# Learned estimates of DFT results for possibly hypothetical materials (not first-principles results)

the β-Al0.5In0.5GaO3–β-Al0.75In0.25GaO3 heterointerface on a (−201) β-Ga2O3 substrate was studied in an ML model of a dielectric-dependent hybrid with spin–orbit coupling (remark: this method failed a lab check), where its conduction band lineup (β-Al0.75In0.25GaO3 measured from β-Al0.5In0.5GaO3) equals 0.42 eV. Within an ML model of a dielectric-dependent hybrid with spin–orbit coupling, the NaTa0.75Sb0.25O3–NaTaO3 heterointerface on a (001) K0.5Na0.5TaO3 substrate (remark: this method failed a lab check) is found to have a conduction band lineup (NaTaO3 measured from NaTa0.75Sb0.25O3) of -0.10 eV. the β-(Al0.75Ga0.25)2O3–β-(In0.125Ga0.875)2O3 heterointerface on a (001) β-AlGaO3 substrate was studied in an ML model of a dielectric-dependent hybrid with spin–orbit coupling (remark: this method failed a lab check), where its conduction band lineup (β-In0.25Ga1.75O3 measured from β-Al1.5Ga0.5O3) equals -1.62 eV. the KTa0.5Sb0.5O3–KTaO3 heterointerface on a (001) AgTaO3 substrate was studied in an ML model of a dielectric-dependent hybrid with spin–orbit coupling (remark: this method failed a lab check), where its conduction band lineup (KTaO3 measured from KTa0.5Sb0.5O3) equals -1.18 eV. β-Al0.25In0.25Ga1.5O3/β-LuSc0.5Ga0.5O3 on β-Al0.5In0.5GaO3(−201) was studied in an ML model of a dielectric-dependent hybrid with spin–orbit coupling (remark: this method failed a lab check), where its conduction band lineup (β-LuSc0.5Ga0.5O3 measured from β-Al0.25In0.25Ga1.5O3) equals 1.73 eV. the LaInO3–KTaO3 heterointerface on a (001) LaGaO3 substrate was studied in an ML model of a dielectric-dependent hybrid with spin–orbit coupling (remark: this method failed a lab check), where its conduction band lineup (KTaO3 measured from LaInO3) equals -1.60 eV. the SrZrO3–KTaO3 heterointerface on a (001) Sr0.5Ca0.5GeO3 substrate was studied in an ML model of a dielectric-dependent hybrid with spin–orbit coupling (remark: this method failed a lab check), where its conduction band lineup (KTaO3 measured from SrZrO3) equals -1.90 eV. the PbHfO3–NaTa0.5Sb0.5O3 heterointerface on a (001) Ba0.5Pb0.5TiO3 substrate was studied in an ML model of a dielectric-dependent hybrid with spin–orbit coupling (remark: this method failed a lab check), where its conduction band lineup (NaTa0.5Sb0.5O3 measured from PbHfO3) equals 0.49 eV. the PbHf0.75Ti0.25O3–LaScO3 heterointerface on a (001) PrScO3 substrate was studied in an ML model of a dielectric-dependent hybrid with spin–orbit coupling (remark: this method failed a lab check), where its conduction band lineup (LaScO3 measured from PbHf0.75Ti0.25O3) equals 2.05 eV. the β-(Al0.75Ga0.25)2O3–β-(In0.125Ga0.875)2O3 heterointerface on a (010) β-Ga2O3 substrate was studied in an ML model of a dielectric-dependent hybrid with spin–orbit coupling (remark: this method failed a lab check), where its conduction band lineup (β-In0.25Ga1.75O3 measured from β-Al1.5Ga0.5O3) equals -1.69 eV. Within an ML model of a dielectric-dependent hybrid with spin–orbit coupling, the β-AlIn0.25Ga0.75O3–β-Al0.75In0.5Ga0.75O3 heterointerface on a (001) β-Al0.25Ga1.75O3 substrate (remark: this method failed a lab check) is found to have a conduction band lineup (β-Al0.75In0.5Ga0.75O3 measured from β-AlIn0.25Ga0.75O3) of -0.51 eV. Within an ML model of a dielectric-dependent hybrid with spin–orbit coupling, the La0.5Y0.5ScO3–CaTiO3 heterointerface on a (001) KTa0.5Sb0.5O3 substrate (remark: this method failed a lab check) is found to have a conduction band lineup (CaTiO3 measured from La0.5Y0.5ScO3) of -2.49 eV.